{"compound": "LiYF4(112)/Ru(0001) interface", "method": "ML-r2SCAN+rVV10", "remark": "this method failed a lab check", "work of separation [J/m²]": 0.6}